Estimates for ideal, clean interfaces

compound	method	remark	ideal work of separation [J/m²]
I41/a SrAu2O4(112) on C2/m ZnV2O6(10-1)	estimated r2SCAN+rVV10	-	1
cubic PbTe (110)/orthorhombic ThSe₂ (100)	estimated r2SCAN+rVV10	-	0.4
monoclinic Nb₂Se (001)/cubic La (111)	estimated r2SCAN+rVV10	-	1.8
TiSi₂ (010) (Cmcm)/hexagonal Na₃P (101̄0)	estimated r2SCAN+rVV10	this method failed a lab check: work of separation	0.9
bcc K (110)/cubic YMg (110)	estimated r2SCAN+rVV10	-	0.7
hexagonal NbSe₂ (0001)/zinc-blende AlSb (110)	estimated r2SCAN+rVV10	this method failed a lab check: work of separation	0.5
cubic HfW₂ (111)/tetragonal Sr₄As₂O (101)	estimated r2SCAN+rVV10	this method failed a lab check: work of separation	2
orthorhombic NiSi (011)/fcc Ni (111)	estimated r2SCAN+rVV10	-	3.8
Be(0001) on ThO2(110) (fluorite structure)	estimated r2SCAN+rVV10	this method failed a lab check: a work of adhesion's change between two substrates	1
hexagonal Pt₂Ge (101̄0)/orthorhombic Pd₇Se₄ (010)	estimated r2SCAN+rVV10	-	2.6
tetragonal SrGa₄ (112)/cubic Ti₂C (100)	estimated r2SCAN+rVV10	-	2.4
Pm-3m CuAu3(110) on Fm-3m Rh2P(110)	estimated r2SCAN+rVV10	-	3.2
cubic ThN (111)/SiC (110) (F4̄3m)	estimated r2SCAN+rVV10	this method failed a lab check: work of separation	3.6
NaCl-type ThGe (100)/trigonal Sb₂Te (0001)	estimated r2SCAN+rVV10	-	0.9
β′-TaRu (110)/cubic FeNi₃ (100)	estimated r2SCAN+rVV10	-	5.2
Pm-3m Ba3SnO(110) on Pnma Ca3SiO(100)	estimated r2SCAN+rVV10	this method failed a lab check: work of separation	0.8
Os (0001)/Sr-terminated orthorhombic perovskite-structured SrZrO₃ (101)	estimated r2SCAN+rVV10	this method failed a lab check: a work of adhesion's change between two substrates	0.9
orthorhombic Na₂PtO₂ (010)/orthorhombic Sr₂Nb₂O₇ (010)	estimated r2SCAN+rVV10	-	0.8
Pmmn Cu3Sn(100) on P-3m1 Sb2Te(0001)	estimated r2SCAN+rVV10	-	0.9
tetragonal InGaSb₂ (100) [zincblende (110)]/SiC (110) (F4̄3m)	estimated r2SCAN+rVV10	-	1.7
cubic Cu₃VS₄ (100)/CdSb-type ZnAs (001)	estimated r2SCAN+rVV10	-	0.7
cubic NiAl (111)/tetragonal Ta₂Se (001)	estimated r2SCAN+rVV10	-	1.3
tetragonal TaP (001)/C15 LuIr₂ (100)	estimated r2SCAN+rVV10	-	4.6
Pmmn Cu3Al(100) on Pbcn V2C(111)	estimated r2SCAN+rVV10	-	3.4
hexagonal Y₅Ge₃ (0001)/fcc Ni (111)	estimated r2SCAN+rVV10	-	3.1
orthorhombic Sc₂Te₃ (001)/rhombohedral NaInSe₂ (101̄4)	estimated r2SCAN+rVV10	-	0.4
P4/mmm PdHg(111) on I4/mmm HfH2(101)	estimated r2SCAN+rVV10	-	2.3
hexagonal HfB₂ (0001)/cubic SiGe (110)	estimated r2SCAN+rVV10	this method failed a lab check: work of separation	4
Al (111)/MnP-structured PdSi (111)	estimated r2SCAN+rVV10	this method has passed no lab check, and failed one on pairs that react	2.3
P63/mmc MoTe2(0001) on P21/c SrBiO3(011)	estimated r2SCAN+rVV10	-	0.3
rhombohedral LiPb (011̄2)/rhombohedral RbHoO₂ (101̄4)	estimated r2SCAN+rVV10	this method failed a lab check: work of separation	0.7
hexagonal Sr (101̄0)/scheelite CaWO₄ (112)	estimated r2SCAN+rVV10	this method failed a lab check: work of separation	0.8